A fitted model's guesses for real and hypothetical materials.

ML-r2SCAN run on Hf2ON2 in I4/mmm, #139, (211) surface plane, from the bulk band edges finished: ionization potential (IP) = 4.76 eV
ML-r2SCAN run on LiGaO2 in Cm, #8, (021) surface plane, from the bulk band edges finished: ionization potential (IP) = 6.82 eV
ML-r2SCAN run on NaMgAs in P63/mmc, (0001) surface, from the bulk band edges finished: ionization potential (IP) = 2.75 eV
ML-r2SCAN+U run on MnSb2O4 in P4_2/mbc, #135, (210) surface plane, from the bulk band edges finished: ionization potential (IP) = 5.07 eV
ML-r2SCAN run on Fr3B3Se10 in P-1, (010) surface, from the bulk band edges finished: ionization potential (IP) = 4.36 eV
ML-HSE06 run on CuMg2(AsO4)2 in P-1, #2, (001) surface plane, from the bulk band edges finished: ionization potential (IP) = 8.93 eV
ML-HSE06 run on PbSe3 in P-42_1m, #113, (201) surface plane, from the bulk band edges finished: ionization potential (IP) = 5.27 eV
ML-r2SCAN+U run on Ra4UTaCrNiO12 in P-1, #2, (101) surface plane, from the bulk band edges finished: ionization potential (IP) = 3.92 eV
ML-r2SCAN run on SrAg2Se2 in I4_1/amd, #141, (310) surface plane, from the bulk band edges finished: ionization potential (IP) = 5.14 eV
ML-r2SCAN run on BaTiGe2O7 in P-1, #2, (001) surface plane, from the bulk band edges finished: ionization potential (IP) = 6.88 eV
ML-r2SCAN+rVV10 run on TlBiTe2 in R-3m, (10-17) surface, from the bulk band edges finished: ionization potential (IP) = 4.60 eV
ML-r2SCAN run on Mg4MnS5 in Cm, #8, (010) surface plane, from the bulk band edges finished: ionization potential (IP) = 6.22 eV
ML-r2SCAN run on Mg2Ta4CuMo2O17 in Immm, #71, (110) surface plane, from the bulk band edges finished: ionization potential (IP) = 5.42 eV
ML-r2SCAN run on Ba4Ti3O10 in I4/mmm, #139, (100) surface plane, from the bulk band edges finished: ionization potential (IP) = 4.65 eV
ML-HSE06 run on HgBeSe2 in P4_2/m, #84, (112) surface plane, from the bulk band edges finished: ionization potential (IP) = 6.29 eV
ML-r2SCAN run on SrSn2O3 in Pnma, (100) surface, from the bulk band edges finished: ionization potential (IP) = 4.94 eV
ML-r2SCAN+U run on LaCu3Fe4O12 in Im-3, (100) surface, from the bulk band edges finished: ionization potential (IP) = 6.48 eV
ML-HSE06 run on Sc2OSe2 in Immm, #71, (010) surface plane, from the bulk band edges finished: ionization potential (IP) = 5.77 eV
ML-r2SCAN+rVV10 run on Hg2RuBr8 in P-1, #2, (101) surface plane, from the bulk band edges finished: ionization potential (IP) = 6.40 eV
ML-HSE06 run on LiZrON in Cmcm, #63, (011) surface plane, from the bulk band edges finished: ionization potential (IP) = 5.46 eV
ML-r2SCAN run on Ba3PF3 in P2_1/m, #11, (100) surface plane, from the bulk band edges finished: ionization potential (IP) = 2.52 eV
ML-HSE06 run on CuNpO4 in P2_1/c, #14, (10-1) surface plane, from the bulk band edges finished: ionization potential (IP) = 7.61 eV
ML-HSE06 run on FeSc2SnO6 in P1, #1, (010) surface plane, from the bulk band edges finished: ionization potential (IP) = 5.15 eV
ML-r2SCAN run on Sc2MoO6 in P42/mnm, (110) surface, from the bulk band edges finished: ionization potential (IP) = 7.35 eV
ML-r2SCAN run on CeTiO4 in P2/c, #13, (10-1) surface plane, from the bulk band edges finished: ionization potential (IP) = 7.04 eV
ML-r2SCAN+U run on BaFeOsO6 in P312, #149, (0001) surface plane, from the bulk band edges finished: ionization potential (IP) = 2.88 eV
ML-r2SCAN run on SrTaO2N in Ima2, #46, (310) surface plane, from the bulk band edges finished: ionization potential (IP) = 5.05 eV
ML-r2SCAN run on ZnLu2O4 in C2/c, #15, (110) surface plane, from the bulk band edges finished: ionization potential (IP) = 5.61 eV
ML-r2SCAN run on KAgF2 in P6_3/mmc, #194, (10-12) surface plane, from the bulk band edges finished: ionization potential (IP) = 5.37 eV
ML-r2SCAN+rVV10 run on Ga2Te3 in Imm2, (010) surface, from the bulk band edges finished: ionization potential (IP) = 4.96 eV
ML-r2SCAN run on Sr6YGa(BO3)6 in R-3, #148, (11-20) surface plane, from the bulk band edges finished: ionization potential (IP) = 4.28 eV
ML-HSE06 run on SbInTe3 in R-3, #148, (0001) surface plane, from the bulk band edges finished: ionization potential (IP) = 5.16 eV